Estimates, from a fitted model

# ML-estimated direct gap [eV]; ML-estimated compression modulus [GPa]
Ga1.13Fe0.87O3: 3.0, 208
K2ZnSiSe4: 3.5, 22.9
BiS0.88Se0.12I [Pnma]: 1.6, 23.8
MnNa2S2Se: 1.9, 31.9
InP3Si: 1.4, 72
Ag0.03Sn0.97S: 1.3, 32.9
GeSe0.1S0.9: 1.6, 36.4
La5CoO9: 2.8, 127
MgSb2: 1.2, 34.5
Na3CuSb2Se12: 1.5, 24.0
AsH6C2SeF5: 5.0, 11.3
Co0.35Zn2.65O4: 2.5, 154
Ba2Se4Si: 3.1, 32.3
Bi2Cl9Na3: 4.4, 18.3
Ge0.91SSn0.09: 1.5, 34.3
Sr2B2Se5: 2.6, 30.1
In0.03C0.97: 3.2, 161
BaKLa2Se6Sm: 2.4, 42.0
ILa2O4Pr: 4.6, 67
Br7CaHRh2: 1.9, 15.8
SrDyAgTe3: 1.6, 39.7
GeS0.77Se0.23: 1.5, 38.2
Ge2K2Ni: 0.73, 25.5
AgGa0.48In0.52Se2 [I-42d]: 1.3, 47.8